{"compound": "amorphous As42Te41Se17", "method": "ML-r2SCAN", "remark": "a learned potential made the glass", "ε(0)": 20.7}
{"compound": "In0.125Ga0.875As0.875Sb0.125/Si0.0625Ge0.9375 on Ge(001)", "method": "ML-HSE06+SOC", "remark": "this method failed a lab check", "barrier height for holes going from In0.125Ga0.875As0.875Sb0.125 to Si0.0625Ge0.9375 [eV]": -0.26}
{"compound": "Cu1 Ge1 In1 Se4", "space_group": "#82", "system": "selenium vacancy", "method": "ML-HSE06", "remark": "further charges may be stable", "E(0/1-) - E_VBM [eV]": 1.45}
{"compound": "Ac1 Rb1 S4 Sn1", "space_group": "#15", "method": "ML-r2SCAN and r2SCAN+rVV10", "electronic contribution to the dielectric constant": 4.36}
{"compound": "CaZnSc(PO4)2(OH)·H2O", "space_group": "#1", "method": "ML-r2SCAN+U", "mh* [m_e]": 6.5}
{"compound": "Al3 Mg1 Sc4(311) slab", "space_group": "#123", "method": "ML-r2SCAN", "specific surface energy [J/m2]": 1.43}
{"compound": "Ta(110)/1L GaSe contact", "method": "ML-r2SCAN+rVV10", "unrelaxed work of adhesion [J/m2]": 4.20}
{"compound": "Hf2ZnAl", "space_group": "Amm2", "method": "ML-r2SCAN", "predicted band gap [eV]": 0.00}
{"compound": "Na3Mg2TaO6", "space_group": "C2/m", "method": "ML-r2SCAN", "electron band mass [m_e]": 1.92}
{"compound": "Ta2Co on InAlP2(110)", "method": "ML-r2SCAN with HSE06 band edges", "remark": "this method failed a lab check", "n-type barrier height [eV]": 0.99}
{"compound": "Au2 N1 Y1(151) slab", "space_group": "#63", "method": "ML-r2SCAN", "WF [eV]": 4.11}
{"compound": "amorphous Ge12Si31Se57", "method": "ML-r2SCAN+D3", "remark": "a learned potential made the glass", "predicted bandgap without tail states [eV]": 2.00}
{"compound": "TiRu/Ge(111)", "method": "ML-r2SCAN", "specific interface energy γi [J/m2]": 1.07}
{"compound": "NbB2(10-11) [P6/mmm]/GaP(110) [F-43m] stack", "method": "ML-r2SCAN+rVV10", "remark": "this method failed a lab check", "W_sep [J/m2]": 1.47}
{"compound": "Fe3Ge on AlGaAs2(110)", "method": "ML-r2SCAN", "specific interface energy γi [J/m2]": 2.17}
{"compound": "In0.125Ga0.875As0.9375P0.0625/In0.25Ga0.75As on GaP(001)", "method": "ML-HSE06+SOC", "remark": "this method failed a lab check", "barrier height for electrons going from In0.125Ga0.875As0.9375P0.0625 to In0.25Ga0.75As [eV]": -0.16}
{"compound": "NaRbZrSe3", "space_group": "Cmcm", "method": "ML-r2SCAN+rVV10", "εs": 19.9}
{"compound": "P(010) [Cmce]/InSbTe3(0001) [P-31m] stack", "method": "ML-r2SCAN+rVV10", "remark": "this method failed a lab check", "W_sep [J/m2]": 0.30}
{"compound": "B3 Ti1 Zr1", "space_group": "#63", "method": "ML-r2SCAN", "electrical resistivity at 300 K [micro-ohm cm]": 11.3}
{"compound": "Au1 Cu6 Pd26 Rh4 Ti3", "space_group": "#123", "method": "ML-r2SCAN", "intraband plasma frequency [eV]": 3.56}
{"compound": "Cd1 K1 Se3 Sm1", "space_group": "#63", "system": "neutral selenium vacancy, μ_Se at the Se-rich limit", "method": "ML-r2SCAN+rVV10", "defect formation enthalpy ΔHf [eV]": 2.68}
{"compound": "B2 Pt8 Si1", "space_group": "#12", "method": "ML-r2SCAN", "elastic shear modulus [GPa]": 44.7}
{"compound": "amorphous (SnO2)0.68(HfO2)0.32", "method": "ML-r2SCAN+rVV10", "remark": "a learned potential made the glass", "formation energy relative to the pure elements [eV/atom]": -2.36}
{"compound": "Au(001)/YOF(0001) (rhombohedral oxyfluoride type)", "method": "ML-r2SCAN+rVV10", "remark": "this method failed a lab check", "W_sep [J/m2]": 0.46}
{"compound": "Fr2 Pt3 S4", "space_group": "#69", "method": "ML-r2SCAN+rVV10", "mh* [m_e]": 1.54}
{"compound": "amorphous (SiO2)0.824(Sc2O3)0.176", "method": "ML-r2SCAN", "remark": "a learned potential made the glass", "energy of formation (E_form) [eV/atom]": -3.11}
{"compound": "PdBi2/1L GaSe contact", "method": "ML-r2SCAN+rVV10", "unrelaxed work of adhesion [J/m2]": 0.27}
{"compound": "a-Dy0.8B0.2O1.5 deposited on 4H-SiC", "method": "ML-r2SCAN with hybrid band edges", "remark": "a learned potential made the glass; this method failed a lab check; 4f levels left out", "barrier height for electrons going from 4H-SiC to Dy0.8B0.2O1.5 [eV]": 0.37}
{"compound": "IrO2(110)/1L α-In2Se3 (octahedral In down) contact", "method": "ML-r2SCAN+rVV10", "unrelaxed work of adhesion [J/m2]": 0.96}
{"compound": "Hf1 Mo2 V4 W1(311) slab", "space_group": "#216", "method": "ML-r2SCAN", "WF [eV]": 3.86}
{"compound": "β-Al0.25In0.5Ga1.25O3/β-Ga1.75In0.25O3 heterojunction, strained to β-Ga2O3 (010)", "method": "an ML model of a dielectric-dependent hybrid+SOC", "remark": "this method failed a lab check", "barrier height for holes going from β-Al0.25In0.5Ga1.25O3 to β-In0.25Ga1.75O3 [eV]": 0.18}
{"compound": "crystalline MoTiC2 on amorphous ZrO2", "method": "ML-r2SCAN", "remark": "a learned potential made the glass; this method failed a lab check", "effective gate work function φm,eff [eV]": 4.19}